Approximate values from a learned model for materials that may not exist (not simulated directly):

ML-r2SCAN run on monoclinic Y₃₄Zn₆Ga₈Au₃ in C2/m finished: estimated band gap Eg = 0.00 eV
ML-r2SCAN run on Ba7V2 in P4/mmm finished: estimated band gap Eg = 0.00 eV
ML-r2SCAN run on triclinic Au₃GaO₄ in P1̄ finished: estimated band gap Eg = 0.00 eV
ML-r2SCAN+rVV10 run on orthorhombic CsThTiBr₅ in Pmma finished: estimated band gap Eg = 0.45 eV